Estimates, from a fitted model

# ML-estimated bandgap [eV]; ML-estimated volume per atom [Å³]; ML-estimated thermal conductivity k [W/mK]; ML-estimated static dielectric constant
MgEu$_{2}$Si$_{2}$Se$_{6}$O | 2.22 25.0 1.2 10.0
SmFe0.2Co0.8O3 | 1.21 11.00 3.3 21.0
Sn$_{0.01}$C$_{0.99}$OS | 5.67 21.9 4.2 2.67
P2$_{1}$/c BiCdNa$_{3}$Se$_{4}$ | 1.46 25.8 0.54 19.5
Pb$_{0.68}$Ge$_{0.32}$Se | 0.37 27.2 0.73 145
Co$_{5}$Ho$_{3}$O$_{12}$ | 1.69 10.66 6.2 12.5
hafnium tetrabromide (HfBr$_{4}$) | 4.01 32.7 0.9 6.0
Y2TiPtO7 | 2.10 11.84 2.5 18.5
Co0.1Mn0.9HO2 | 1.77 8.53 3.3 12.7
SmCu3S2.4Te0.6 | 1.19 18.93 1.0 15.7
Pnma Li$_{2}$Cr$_{0.99}$La$_{0.01}$O$_{4}$ | 2.55 12.44 3.1 6.6
Pmmn CrS$_{0.5}$Se$_{0.5}$Br | 1.37 22.9 3.6 9.1
R3m CuCS$_{0.8}$O$_{0.2}$NI$_{0.04}$ | 3.75 17.02 1.7 5.1
Sb0.6Bi0.4SeI | 1.45 31.6 0.63 49.5
Fe$_{2}$GdS$_{4}$ | 0.68 19.66 2.1 19.6
HoPd0.552Ni0.368Sb (#216) | 0.15 22.1 2.0 19.7